Estimates, from a fitted model

For each compound: ML-estimated average atomic volume [Å³]; ML-estimated Debye temperature [K]; ML-estimated formation energy [eV/at.]; ML-estimated melting point [K]
Cu10In3: 13.8 275 -0.06 1153
TbTePd: 23 193 -1.19 1716
CaTe2As4: 27 206 -0.48 959
Ca2B6Ir: 11.2 630 -0.53 2312
Nd3Ge6N11: 13.5 482 -0.71 1704
monoclinic Pr0.52In1.48Se3 (C2/m): 26 203 -1.05 1278
Pr3ZnBi5 (P63/mcm): 29 169 -0.83 1371
BrCuH3Li2Nb5O2: 12.4 361 -0.97 1280
BiSbPbS4: 25 195 -0.37 981
HgCu2S2: 18.2 196 -0.25 1052
cubic K0.1Rb1.9NaTiCl6 (Fm-3m): 27 215 -2.14 868
SrZrH4NF7: 11.1 326 -2.63 725
Cs3TbMo3O12: 20 222 -2.44 1291
SiMoH9C3OF5: 10.1 278 -1.13 374
SrEu2PdO5: 13.7 347 -2.76 2033
Zn0.4Cd0.5S0.6O0.5: 17.7 266 -1.10 1276
EuCo13: 12.5 391 -0.02 1628
BaCr2N12C5Br2O11: 17.2 252 -0.65 699
Y2Mn3Mo2O14: 12.7 408 -2.49 1573
CaLaIn3O7: 13.4 409 -2.55 2039
ErSeCl: 28 197 -2.31 1556
CsZnBr3: 35 120 -1.60 681
HfZn13: 15.2 324 -0.15 1020
KMnTe4C4: 27 149 0.18 755